Estimated by a model fitted to DFT

Crystal & Space group & System & Method & Remark & Result \\
\hline
zinc-blende GaAs & F-43m & F on As's site next to Zr on Ga's site & estimated HSE06 & shallow levels aren't counted & (3+/+) thermodynamic transition level above the valence band edge 0.26 eV \\
beta-trisilicon tetranitride & P6$_3$/m & complex formed by a Be interstitial and a Mg substitutional on Si & ML-predicted HSE06 & shallow levels aren't counted & (+/0) thermodynamic transition level above the valence band edge 0.24 eV \\
disilicon dinitride oxide & Cmc2$_1$ & complex formed by a N-on-O antisite defect and a La substitutional on Si & ML-predicted HSE06 & shallow levels aren't counted & (−/2−) thermodynamic transition level above the valence band edge 3.56 eV \\
cubic yttrium(III) oxide & - & complex formed by a Ni interstitial and an Al substitutional on Y & estimated HSE06 & shallow levels aren't counted & (+/0) thermodynamic transition level above the valence band edge 3.21 eV \\